Approximate values from a learned model (not simulated directly)

Calculations on hexagonal ZnO (0001)A on a monoclinic Gd₃BiO₃ (001) substrate with ML-r2SCAN+rVV10 with HSE06 band edges (remark: 4f levels left out) yield a valence band offset (ZnO relative to Gd₃BiO₃) of -2.9 eV.
With ML-r2SCAN+rVV10 with HSE06 band edges, we obtain for hexagonal BN (0001) on a cubic ZnSe (110) substrate a valence band offset (BN relative to ZnSe) of -0.6 eV.
Calculations on tetragonal ZrSiO₄ (100) on a hexagonal BaAl₂O₄ (0001) substrate with ML-r2SCAN+rVV10 with HSE06 band edges yield a valence band offset (ZrSiO₄ relative to BaAl₂O₄) of -0.4 eV.
Calculations on orthorhombic RuP₂ (010) on a rhombohedral LaAlO₃ (101̄4) substrate with ML-r2SCAN+rVV10 with HSE06 band edges yield a valence band offset (RuP₂ relative to LaAlO₃) of 2.5 eV.
Calculations on cubic SrF₂ (110) on a rhombohedral MoS₂ (0001) substrate with ML-r2SCAN+rVV10 with HSE06 band edges yield a valence band offset (SrF₂ relative to MoS₂) of -3.1 eV.
Calculations on cubic RuS₂ (100) on a tetragonal BaSrTi₂O₆ (110) [perovskite (100)] substrate with ML-r2SCAN+rVV10 with HSE06 band edges yield a valence band offset (RuS₂ relative to BaSrTi₂O₆) of 0.5 eV.
With ML-r2SCAN+rVV10 with HSE06 band edges, we obtain for orthorhombic GdScO₃ (001) on a tetragonal MnF₂ (110) substrate (remark: 4f levels left out) a valence band offset (GdScO₃ relative to MnF₂) of -0.5 eV.
With ML-r2SCAN+rVV10 with HSE06 band edges, we obtain for cubic LaAlO₃ (110) on a cubic Ge (110) substrate a valence band offset (LaAlO₃ relative to Ge) of -4.2 eV.
With ML-r2SCAN+rVV10 with HSE06 band edges, we obtain for cubic YPtSb (110) on an orthorhombic KO (110) substrate a valence band offset (YPtSb relative to KO) of 3.0 eV.
Calculations on tetragonal BaWO₄ (001) on a monoclinic ZrO₂ (111̄) substrate with ML-r2SCAN+rVV10 with HSE06 band edges yield a valence band offset (BaWO₄ relative to ZrO₂) of -1.0 eV.
With ML-r2SCAN+rVV10 with HSE06 band edges, we obtain for cubic TiPtGe (110) on an orthorhombic Ca₂SiO₄ (100) substrate a valence band offset (TiPtGe relative to Ca₂SiO₄) of 3.7 eV.
Calculations on monoclinic Ca₃WO₆ (010) on a trigonal Si₃N₄ (101̄0) substrate with ML-r2SCAN+rVV10 with HSE06 band edges yield a valence band offset (Ca₃WO₆ relative to Si₃N₄) of -2.1 eV.
Calculations on Fm-3m MnO(100) on R-3m AgInO2(01-12) with ML-r2SCAN+rVV10 with HSE06 band edges yield a valence band offset (MnO relative to AgInO₂) of 0.3 eV.
With ML-r2SCAN+rVV10 with HSE06 band edges, we obtain for tetragonal CdSnP₂ (110) on a monoclinic Cu₂SiS₃ (010) substrate a valence band offset (CdSnP₂ relative to Cu₂SiS₃) of 0.0 eV.
Calculations on cubic NaBr (110) on an orthorhombic CdP₂ (100) substrate with ML-r2SCAN+rVV10 with HSE06 band edges yield a valence band offset (NaBr relative to CdP₂) of -2.5 eV.
With ML-r2SCAN+rVV10 with HSE06 band edges, we obtain for cubic Si (100) on a tetragonal SrMoO₄ (001) substrate a valence band offset (Si relative to SrMoO₄) of 4.2 eV.
With ML-r2SCAN+rVV10 with HSE06 band edges, we obtain for tetragonal BaHCl (001) on a tetragonal ZrO₂ (100) substrate a valence band offset (BaHCl relative to ZrO₂) of 1.0 eV.
Calculations on hexagonal CdBr₂ (0001) on a hexagonal MoSe₂ (0001) substrate with ML-r2SCAN+rVV10 with HSE06 band edges yield a valence band offset (CdBr₂ relative to MoSe₂) of -2.5 eV.
Calculations on hexagonal BN (0001) on a hexagonal CdSe (101̄0) substrate with ML-r2SCAN+rVV10 with HSE06 band edges yield a valence band offset (BN relative to CdSe) of -0.7 eV.
Calculations on cubic CaF₂ (111) on a monoclinic ZrS₃ (001) substrate with ML-r2SCAN+rVV10 with HSE06 band edges yield a valence band offset (CaF₂ relative to ZrS₃) of -2.9 eV.
Calculations on orthorhombic GeSe (001) on an InSe (0001) [P6₃/mmc] substrate with ML-r2SCAN+rVV10 with HSE06 band edges yield a valence band offset (GeSe relative to InSe) of 0.8 eV.
With ML-r2SCAN+rVV10 with HSE06 band edges, we obtain for tetragonal AgIn₅Se₈ (001) on a rhombohedral Ba₂PCl (011̄2) substrate a valence band offset (AgIn₅Se₈ relative to Ba₂PCl) of -1.2 eV.
Calculations on C2/m Ga2O3(100) on F-43m ZnSe(100) with ML-r2SCAN+rVV10 with HSE06 band edges yield a valence band offset (Ga₂O₃ relative to ZnSe) of -2.9 eV.
Calculations on I4/mcm Ba3SiO5(112) on Pm-3m SrTiO3(110) with ML-r2SCAN+rVV10 with HSE06 band edges yield a valence band offset (Ba₃SiO₅ relative to SrTiO₃) of 1.8 eV.
Calculations on trigonal MgCl₂ (0001) on a trigonal CaZn₂As₂ (0001) substrate with ML-r2SCAN+rVV10 with HSE06 band edges yield a valence band offset (MgCl₂ relative to CaZn₂As₂) of -4.9 eV.
Calculations on hexagonal SrAs (101̄0) on a hexagonal BN (0001) substrate with ML-r2SCAN+rVV10 with HSE06 band edges yield a valence band offset (SrAs relative to BN) of 3.6 eV.
With ML-r2SCAN+rVV10 with HSE06 band edges, we obtain for P3121 GaPO4(10-10) on Pnnm FeSe2(001) a valence band offset (GaPO₄ relative to FeSe₂) of -4.5 eV.
Calculations on rhombohedral AlF₃ (011̄2) on an orthorhombic YScO₃ (100) substrate with ML-r2SCAN+rVV10 with HSE06 band edges yield a valence band offset (AlF₃ relative to YScO₃) of -3.4 eV.
Calculations on trigonal BaMg₂Bi₂ (0001) on a monoclinic Al₂O₃ (100) substrate with ML-r2SCAN+rVV10 with HSE06 band edges yield a valence band offset (BaMg₂Bi₂ relative to Al₂O₃) of 5.0 eV.
With ML-r2SCAN+rVV10 with HSE06 band edges, we obtain for tetragonal CaCrO₄ (100) on a cubic BaSnO₃ (100) substrate, coincidence cell 2 a valence band offset (CaCrO₄ relative to BaSnO₃) of -1.3 eV.
Calculations on P21/m Y2S3(10-1) on P4/mmm K2PdCl4(100) with ML-r2SCAN+rVV10 with HSE06 band edges yield a valence band offset (Y₂S₃ relative to K₂PdCl₄) of 1.5 eV.
With ML-r2SCAN+rVV10 with HSE06 band edges, we obtain for Fm-3m SnF3(100) on R-3m B6As(10-11) a valence band offset (SnF₃ relative to B₆As) of -1.1 eV.